| formula | symmetry | system | theory | remark | result |
|---|---|---|---|---|---|
| Ti$_{4}$BPd | P4/mmm | (001) surface plane | ML-DFT-r2SCAN | - | γ$_{surf}$ 1.79 J/m^2 |
| Ba$_{3}$Co$_{3}$Te$_{2}$Se$_{4}$ | F$\bar{4}$3m | - | ML-DFT-PBEsol | - | bulk modulus B 44.8 GPa |
| C$_{2}$H$_{9}$N$_{4}$O$_{5}$P | P$\bar{1}$ | - | ML-DFT-HSE06 | without LO-TO splitting | highest Γ-point phonon frequency 3535 1/cm |
| Al2ZnFeBr2O4 | Cc | Br on O's site | ML-r2SCAN with HSE06 band edges | further charges may be stable | (+/0) charge transition level above the VBM 2.35 eV |
| Ag(111)/ML PdSe$_{2}$ junction | - | - | ML-r2SCAN+rVV10 | - | work of adhesion W$_{adh}$ for rigid separation 0.99 J/m^2 |
| ScFeMo$_{2}$ | Cmcm | neutral V$_{Mo}$ defect, Mo-rich | ML-DFT-r2SCAN | - | energy of formation 2.39 eV |
| La4PbSb2 | Amm2 | - | ML-r2SCAN+rVV10 | - | plasma frequency ω$_{p}$ 1.82 eV |
| a-Si–Hf–O (17.7 at.% Si, 15.7 at.% Hf and 66.7 at.% O) | - | - | ML-r2SCAN+rVV10 | a learned potential made the glass | Young's modulus 87 GPa |
| K(110) bonded to BaO-terminated cubic perovskite-type BaTiO$_{3}$(001) | - | - | ML-r2SCAN+rVV10 | this method failed a lab check | reversible work per unit area to separate the interface into two free surfaces 0.28 J/m^2 |
| Y$_{3}$N$_{2}$S | P6$_{3}$/mmc | neutral V$_{N}$ defect, N-rich | ML-DFT-r2SCAN | - | energy of formation 4.58 eV |
| NaYGeO4 | Pbcm | (211) surface, from the bulk band edges | ML-DFT-HSE06 | - | VBM depth below vacuum 7.70 eV |
| BaHgS$_{2}$ | Pmc2$_{1}$ | - | ML-r2SCAN+rVV10 | without LO-TO splitting | highest Γ-point phonon frequency 335 1/cm |
| ZrTa$_{2}$Nb | P4/mmm | - | ML-DFT-r2SCAN | - | room-temperature resistivity 39.8 micro-ohm cm |
| HfMg4Zr2Ni2O12 | C2/m | (11-1) surface | ML-DFT-r2SCAN | - | γ$_{surf}$ 1.21 J/m^2 |
| SrGeTeO$_{6}$(11$\bar{2}$2)/Sr$_{2}$TiO$_{4}$(001) heterojunction | - | - | ML-r2SCAN+rVV10 with HSE06 band edges | - | valence band offset ΔE$_{v}$ (positive if lower in Sr$_{2}$TiO$_{4}$) -1.72 eV |
| Sc3RuC4 on GaP(110) | - | - | ML-r2SCAN with HSE06 band edges | this method failed a lab check | φ$_{Bn}$ 1.04 eV |
| Y$_{2}$MgFeO$_{6}$ | P$\bar{1}$ | - | ML-r2SCAN+U | - | conduction-band effective mass 4.6 m_e |
| Sb | R$\bar{3}$m | single tin impurity atom | ML-r2SCAN+rVV10 | - | solution energy E$_{sol}$ (elemental solute reference) 0.05 eV |
| a-Al$_{2}$O$_{3}$ with a largely disordered Tl$_{3}$Ni metal gate, with 4.5 O/nm² at the interface | - | - | ML-DFT-r2SCAN | a learned potential made the glass; this method failed a lab check | effective gate work function φ$_{m}$,eff 4.75 eV |
| Mg$_{4}$V$_{3}$CrO$_{12}$ | Cmc2$_{1}$ | - | ML-DFT-r2SCAN | - | ΔE$_{f}$ -2.75 eV atom⁻¹ |
| ZrGeN$_{2}$ | Pna2$_{1}$ | Co$_{Ge}$ defect | ML-DFT-HSE06 | further charges may be stable | (+/0) charge transition level above the VBM 0.17 eV |
| IrAsO$_{4}$ | I4$_{1}$md | - | ML-DFT-r2SCAN | - | estimated band-gap energy 0.00 eV |
| In$_{x}$Ga$_{1-x}$As (x = 0.375)/Al$_{x}$Ga$_{1-x}$P (x = 0.1875) heterostructure, strained to GaP (110) | - | - | ML-HSE06 + spin-orbit coupling | this method failed a lab check | conduction band offset ΔE$_{c}$ (positive if lower in In$_{0.375}$Ga$_{0.625}$As) 0.59 eV |
| CaS | P63mc | (11-20) surface | ML-r2SCAN+rVV10 | - | γ$_{surf}$ 0.64 J/m^2 |
| Lu$_{4}$Cr$_{4}$O$_{9}$ | Pmn2$_{1}$ | - | ML-r2SCAN+U | - | shear modulus μ 67 GPa |
| Mo$_{2}$N/3C-SiC(110) Schottky junction | - | - | ML-r2SCAN with HSE06 band edges | this method failed a lab check | φ$_{Bn}$ 0.54 eV |
| MnBi3 | Im-3 | - | ML-DFT-r2SCAN | - | estimated band-gap energy 0.00 eV |
| PbMgCr2O8 | P-3m1 | - | ML-DFT-r2SCAN | - | electronic part of the relative permittivity (ε$_{el}$) 3.96 |
| Ba$_{3}$Cu$_{4}$Ge$_{4}$ | Immm | - | ML-DFT-r2SCAN | - | room-temperature resistivity 57 micro-ohm cm |
| amorphous Si87O7C6 at 2.329 g/cm³ | - | - | ML-r2SCAN+rVV10 | a learned potential made the glass | Young's modulus 118 GPa |
| Ga$_{2}$S$_{3}$ | Cc | Cs$_{Ga}$ defect | ML-r2SCAN with HSE06 band edges | further charges may be stable | (0/−) charge transition level above the VBM 1.12 eV |
| RuO$_{2}$(110)/InN(10$\bar{1}$0) | - | - | ML-r2SCAN+rVV10 with HSE06 band edges | this method failed a lab check | φ$_{Bn}$ -0.36 eV |